Neither calculated nor measured, every value below is a machine-learned model's estimate of what the named method would find. Some random noise has been added.

Result for the Au adatom and an added Ru atom on top of the layer side by side in 1L-MoTe₂, estimated HSE06 level, pair binding energy (energy of the isolated neutral defects minus that of the neutral pair): about 1.67 eV.
Going by estimated r2SCAN+rVV10, the work of separation (relaxed separated slabs minus the joined interface, per unit area, with the impurity on its preferred side) for La(111) on Hf-terminated SrHfO₃(010) with 11.3 atoms of B per square nanometre between them (remark: this method failed a lab check: a work of adhesion's change between two substrates) should be 0.82 J/m2.
Turning to the W(110)/B-terminated Mo₂B(001) interface with 8.2e14 atoms/cm² of H (remark: this method has passed no lab check, and failed one on pairs that react), the estimated r2SCAN+rVV10 impurity-modified work of separation amounts to about 4.03 J/m2.
Estimated HSE06 complex binding energy (> 0 is attractive) for neutral defects for a Br–Br defect pair (BrSe–BrSe) in zinc-blende ZnSe: about 0.8 eV.
We report the estimated r2SCAN+rVV10 relaxed work of separation for the Cr(110)/NiGe(011) interface after the addition of B at an areal density of 9.8 nm^-2 (remark: this method has passed no lab check, and failed one on pairs that react) as about 3.54 J/m2.
If you need the interface segregation energy (lowest-energy interface site minus semiconductor bulk site) for one S atom in an interstitial position at an interface site in the Au/Ge(100) stack (remark: an idealized interface), estimated r2SCAN gives -1.0 eV.
The estimated r2SCAN functional places the solute segregation energy (energy with the dopant at its preferred interface site less that with it in the semiconductor) for a single Sn atom replacing Si in the interfacial region of ErBi/Si(111) (remark: an idealized interface) at -0.2 eV.
The estimated HSE06 sequential binding energy (energy with which the preformed neutral cluster holds one further neutral interstitial) for the defect in α-Ge made by adding an extra vanadium atom between lattice sites to a cluster of one Bi substituted next to a vacancy is about 2.2 eV.
